The numbers that follow are not calculations or measurements: all are machine-learned estimates of what the specified method would give. Some random noise has been added.

For the relaxed interfacial work of separation of an interface holding an amount of N equivalent to 2/3 ML between TiAl (101) and Ti-terminated Mn5Si3-structured Ti5Si3 (10-11) (remark: not checked against measurements), estimated r2SCAN yields about 2.44 J/m².
For the Pb (001)/TaN (110) (rock salt type) interface with 1.22 ML of B (remark: not checked against measurements), the estimated r2SCAN relaxed work of separation (impurity left on the energetically preferred surface) is about 1.14 J/m².
For reference, the estimated r2SCAN+rVV10 relaxed separation work for the interface between Cr (110) and α-MoB-structured WB (112) containing 2.6 atoms/nm² of C (remark: this method has passed no lab check, and failed one on pairs that react) is 3.6 J/m².
In the estimated r2SCAN description of the interface between Cu (111) and TiO2 (110) (rutile type) containing C at an areal density of 9.1 nm^-2 (remark: not checked against measurements), the work of separation (relaxed, with the impurity staying on whichever surface gives the lower energy) is about 0.7 J/m².
